Provenance: each value below was estimated by a machine-learned model emulating the named method, and none was calculated or measured. Some random noise has been added.

We report the surrogate r2SCAN energy of segregation (dopant at the optimal interface site minus dopant in the semiconductor) for substitutional Mg on the Si site at the plane of contact between Pt (fcc) and Si(111) (remark: an idealized interface) as -5.2 eV.
The neutral binding energy (referenced to the two isolated neutral defects, positive if pairing is favoured) for Re at a site normally held by Ge next to one Pd atom in an interstitial position in SiGe, ordered as zinc blende (the real alloy is random), according to surrogate HSE06, is 1.5 eV.
For a system consisting of Ru at an interstitial site trapped by a vacant site bordered by four C in substitutional positions in Si (Fd-3m), the surrogate HSE06 trap binding energy (last interstitial only, all species neutral, positive if trapped) is 1.1 eV.
If surrogate r2SCAN is used for Na at an interstitial site at the interface of Si(001) with an overlayer of Y2In (remark: an idealized interface), the resulting best-site segregation energy (interface minus semiconductor interior) is about -0.58 eV.
Property: pair binding strength (energy by which the neutral pair lies below its separate neutral constituents); system: the first-neighbour pair formed by Pd occupying one Zn site and an extra H atom between lattice sites in zinc-blende ZnSe; surrogate HSE06 value: about 2.44 eV.
In the surrogate r2SCAN+rVV10 description of Pt3Sn(111) in contact with rhombohedral trifluoride-type AlF3(01-12) across an interface containing N at an areal density of 4.2 nm^-2 (remark: this method failed a lab check: a work of adhesion's change between two substrates), the relaxed work of separation is 0.53 J/m2.
What does surrogate r2SCAN give for the segregation energy (energy change on moving the dopant from inside the semiconductor to its most stable interface site) of substitutional Mg on the Si site at the boundary between Si(110) and a film of PdGa5 (relaxed from COD 1522867) (remark: an idealized interface)? -2.4 eV.
